Zr<sub>2</sub>Ta<sub>3</sub>Ni<sub>12</sub>B<sub>12</sub> (Cmmm) was studied in ML-r2SCAN, where its daylight through a 10 nm film equals 24 %.